Machine-learning estimates, not calculations

α-alumina, (As_Al–Hf_Al) defect complex | estimated HSE (remark: shallow levels aren't counted) | transition level above valence band (-2/-3) 7.55 eV
HfO2 (Pca21), Se on O's site next to interstitial N | ML-predicted HSE (remark: shallow levels aren't counted) | transition level above valence band (+4/+3) 1.15 eV